Estimated by a model fitted to DFT

crystal & symmetry & case & method & remark & result \\
\hline
4H-silicon carbide & P6$_3$mc & Cl-O pair (Cl$_{C}$–O$_{C}$) & estimated hybrid DFT (HSE06) & shallow levels aren't counted & E(5+/3+) - E$_{VBM}$ 0.49 eV \\
sapphire (aluminium oxide) & - & Li-Ni pair (Li$_{i}$–Ni$_{i}$) & surrogate hybrid DFT (HSE06) & - & binding energy of the complex for Li$_{i}$ (q = +1) + Ni$_{i}$ (q = -1) → (Li$_{i}$–Ni$_{i}$) (q = 0) (positive means attraction) 1.07 eV \\
monoclinic HfO2 & P21/c & Na on Hf's site next to a vacancy of Hf & ML-hybrid DFT (HSE06) & - & binding energy of the complex for neutral defects (positive means attraction) 1.56 eV \\
bixbyite indium sesquioxide & - & C-I pair (C$_{O}$–I$_{O}$) & ML-hybrid DFT (HSE06) & - & binding energy of the complex for E$_F$ = E$_v$ + E$_g$/2 (positive means attraction) -1.08 eV \\